Output of a DFT surrogate for known or invented materials:

According to ML-r²SCAN+rVV10, KSrTlCl6 (No. 163) has an electron effective mass m* of 1.6 mₑ. At the ML-r²SCAN+rVV10 level, C10H10O5Pb (No. 2) shows an electron effective mass m* of 3 mₑ. According to ML-r²SCAN+U, BeNiAl4O8 (No. 56) has an electron effective mass m* of 13 mₑ. According to ML-r2SCAN meta-GGA, NaAlC (P4/nmm) has an electron effective mass m* of 0.4 mₑ. At the ML-r²SCAN, without spin-orbit coupling, over all directions level, CuMg14ZnO16 (No. 47) shows an electron effective mass m* of 4 mₑ. At the ML-r²SCAN+U level, Sr2MgTiO5 (No. 46) shows an electron effective mass m* of 1.7 mₑ. At the ML-r²SCAN+rVV10 level, K3Bi3SnS8 (No. 166) shows an electron effective mass m* of 0.4 mₑ. At the ML-r²SCAN, without spin-orbit coupling, over all directions level, Eu2Tl2Te3O9 (No. 144) shows an electron effective mass m* of 6 mₑ. According to ML-r²SCAN, without spin-orbit coupling, over all directions, La8Y4Mn3CuS20 (No. 8) has an electron effective mass m* of 1.7 mₑ. According to ML-r²SCAN+rVV10, KPaBr5 (No. 15) has an electron effective mass m* of 21 mₑ. At the ML-r²SCAN+rVV10 level, Ca8EuSI4Cl12 (No. 160) shows an electron effective mass m* of 0.9 mₑ. At the ML-r²SCAN+rVV10 level, garnet-type Na3Fe3Te2O12 shows an electron effective mass m* of 1.1 mₑ.